Rough figures, taken from calculations and perturbed at random

When v_Mo-mediated Ta_Mo diffusion in bcc molybdenum [Im-3m] is calculated with approximate DFT (r2SCAN), the 3D migration energy barrier Em is 1.58 eV.
We ran approximate DFT (r2SCAN) on v_O-mediated N_O diffusion in α-quartz silica [P3221] (-1 charge state) (remark: At the highest saddle the closed shell isn't the lowest electronic state) and found that its energy barrier for migration along [0 0 1] is 4.85 eV.
We ran approximate DFT (r2SCAN) on v_Cu-mediated Ga_Cu diffusion in fcc copper [Fm-3m] and found that its 3D migration energy barrier Em is 1.1 eV.
When N migration by the interstitial mechanism in MoS2 [P63/mmc] (bulk 2H, charge -1) is calculated with approximate DFT (r2SCAN), the 2D migration barrier in the (0 0 1) plane is 2.22 eV.
When Si migration by the vacancy mechanism in Ga2O3 [C2/m] (β-phase, on Ga's site, paired with a vacancy of Ga, charge -2) is calculated with approximate DFT (r2SCAN) (remark: r2SCAN's barrier changed by +0.40 eV from the smaller supercell to the larger, so it may not be converged in the cell's size), the 2D migration barrier in the (1 0 0) plane is 3.4 eV.